Ir₃SnO₈ [Fm3̄] by ML-r2SCAN -> electronic polarizability αe 26.9 Å³ per formula unit
Ba₂NbCd₂Ge₂F₂₀ [R3̄] by ML-r2SCAN and HSE06 -> electronic polarizability αe 25.4 Å³ per formula unit
CsYMnTe₂S [P1̄] by ML-HSE06 -> electronic polarizability αe 29.5 Å³ per formula unit
GaGeAsO [P3m1] by ML-r2SCAN and r2SCAN+rVV10 -> electronic polarizability αe 12.8 Å³ per formula unit